Estimates, from a fitted model

# ML-estimated highest phonon frequency [cm-1]; ML-estimated modulus of compression [gigapascals]; ML-estimated formation enthalpy [eV per atom]
CoN6NbSr2: 1097, 97, -0.72
chromium selenide bromide (CrSeBr): 294, 19.3, -0.86
ZnAgSI: 322, 36.3, -0.59
B4LuO12Sc3: 1342, 166, -3.36
La0.96Ho0.04H3O3: 3713, 57, -2.08
F2ORbYb: 510, 67, -3.57
Ba2C: 382, 19.8, -0.02
YSr0.8Ba0.2Co4O7: 670, 122, -2.08
Gd3NbO7: 840, 132, -3.59
BCoN2: 1250, 245, -0.38
CaF4Ni: 508, 87, -3.20
SSe5Zn6: 299, 67, -0.90
H8InN4Rb [P4/n]: 3318, 24.6, -0.28
Y1.8Tb4.2Br7: 207, 33.2, -1.71
I4O2Si6: 879, 19.4, -0.68
Lu2P2SSe5: 474, 34.5, -1.10
O9Ta2Zn4: 811, 152, -2.42
lithium hexafluorostannate (Li2SnF6): 614, 45.7, -2.99
CrAg(AsS3)2: 450, 30.0, -0.34
BaMn1.75Cd0.25As2: 236, 47.0, -0.82
FeHLiO5V: 1699, 72, -1.99
TbCrWO6: 847, 163, -2.79
TmMgPO: 469, 105, -2.40
SmVGeS6: 457, 51, -1.12
GeNRbS: 915, 39.6, -0.69
AsCaSe3: 288, 35.8, -0.93
Ba(HSe)2: 2449, 19.0, -1.01
NaNb3ZnFe2O12: 856, 149, -2.42
Sr(HO)2: 3942, 31.8, -2.01
Hf2O7Yb2: 751, 187, -3.79
Ge3Li12Nb3O27Sb5: 839, 71, -2.20
ErPSe4: 449, 34.7, -0.96